Estimates from a network trained on simulations for possibly hypothetical materials (not simulated directly):

ML-r2SCAN+rVV10 with HSE06 band edges run on film of cubic CdTe (100) on NbOP (100) [P21/c] finished: valence band offset E_v(CdTe) − E_v(NbOP) = 0.50 eV
ML-r2SCAN+rVV10 with HSE06 band edges run on P63/mmc MoTe2(0001) on Fm-3m BaSe(100) finished: valence band offset E_v(MoTe2) − E_v(BaSe) = 0.02 eV
ML-r2SCAN+rVV10 with HSE06 band edges run on P63/mmc InSe(0001) on P63mc ZnO(10-10) finished: valence band offset E_v(InSe) − E_v(ZnO) = 0.82 eV
ML-r2SCAN+rVV10 with HSE06 band edges run on film of tetragonal MgF2 (100) on cubic PbS (110) finished: valence band offset E_v(MgF2) − E_v(PbS) = -6.31 eV